{"compound": "silver(100)/single-layer zirconium trisulfide junction", "method": "ML-r2SCAN+rVV10", "unrelaxed work of separation [J/m²]": 0.77}